Predictions of a model fitted to DFT for possibly hypothetical materials:

## Sc2PtAlS (P4/nmm)
ML-DFT-r2SCAN results
Drude plasma energy ħΩ_p: 3.9 eV

## La2YZr4Mn3As7 (P2/m)
ML-DFT-r2SCAN results
ΔH_f: -1.2 eV per atom